Sb(0001) coating on CaTiO₃(100)
functional: ML-r²SCAN+rVV10
remark: this method failed a lab check
work of separation: 0.34 J/m²

lanthanum cobalt silicide (La₃Co₂Si₃) in Cmcm
functional: ML-r²SCAN
predicted band gap: 0.00 eV

InGaAs (In fraction 0.9375)/In₀.₅₆₂₅Ga₀.₄₃₇₅As₀.₈₁₂₅Sb₀.₁₈₇₅ interface, strained to InP (001)
functional: ML-HSE06+SOC
remark: this method failed a lab check
hole barrier from the first layer into the second: -0.14 eV

ZrC(100)–1L-WSSe (Se side down) interface
functional: ML-r²SCAN+rVV10 with HSE06 band edges
remark: this method failed a lab check
electron barrier: 0.66 eV

lithium scandium uranium nitride (Li₃ScU₂N₆) in C2/m
functional: ML-r²SCAN
energy of formation: -1.39 eV per atom

hexagonal CdSe(10-10)/tetragonal HgCdTe₂(001) [zincblende (100)]
functional: ML-r²SCAN+rVV10 with HSE06 band edges
valence offset (film less substrate): -0.69 eV

(110)-oriented Ba₂Sr₂P₂O surface in I4/mmm, from the bulk band edges
functional: ML-HSE06
ionization potential: 2.23 eV

Zr2O4(CO2) in R-3m
functional: ML-r²SCAN+rVV10
shear modulus: 55 GPa

tetragonal Hf₂Si(101) deposited on Zn₂SnSe₄(100) (Imma) [spinel (110)]
functional: ML-r²SCAN+rVV10
remark: this method failed a lab check
work of separation: 2.47 J/m²

lanthanum gallium oxide (LaGaO₃) in R-3c, Pd on the O site (PdO), in the growth that favours it most
functional: ML-r²SCAN with HSE06 band edges
remark: further charges may be stable
formation energy with Fermi level in mid gap: 4.17 eV

Cs5LiBi2 in P63/mmc, Ge on Li's site
functional: ML-HSE06
remark: further charges may be stable
transition level above valence band (+1/0): 0.51 eV

Sc-Zr-Zn compound ScZrZn₃ in Cmcm, (001) surface
functional: ML-r²SCAN
work function: 3.87 eV

In₄ZnCa₃Te₄As₄ in Ima2
functional: ML-evGW0
predicted band gap: 1.58 eV

CdSi3 on amorphous ZrO2
functional: ML-r²SCAN
remark: a learned potential made the glass; this method failed a lab check
effective work function: 3.86 eV

Pd-Ga compound Pd₅Ga₃ in Pbam
functional: ML-r²SCAN
energy of formation: -0.63 eV per atom

Pr₂O₂Se in Pnnm, vacancy-mediated O self-diffusion, ion charge: -2, path: the easiest
functional: ML-r²SCAN on a learned potential's paths
migration barrier: 0.82 eV

Fe-Rh compound FeRh₅ in I4/mcm, (101) surface
functional: ML-r²SCAN
work function: 4.64 eV

amorphous silicon boron calcium oxide (Si₀.₅₉B₀.₂₁Ca₀.₂O₁.₆₉₅)
functional: ML-r²SCAN+rVV10
remark: a learned potential made the glass
formation energy: -2.97 eV/atom

yttrium copper silver silicide (YCuAgSi₂) in I-4m2, (001) surface
functional: ML-r²SCAN
adsorption energy of Cl by r2SCAN: -2.35 eV

Sr3Zn2Si3 in Pca21
functional: ML-r²SCAN
predicted band gap: 0.00 eV

Ti-Co-Al compound Ti₆Co₇Al₁₆ in Fm-3m, (100) surface
functional: ML-r²SCAN
work function: 4.26 eV

PdTe₂–1L-HfS₂ interface
functional: ML-r²SCAN+rVV10
unrelaxed work of separation: 0.24 J/m²

Ca-La-Pt compound CaLa₃Pt₂ in Pmc2₁, (104) surface
functional: ML-r²SCAN
work function: 2.73 eV

Sr4Si4HgAsPt8 in P-3
functional: ML-r²SCAN
energy of formation: -0.94 eV per atom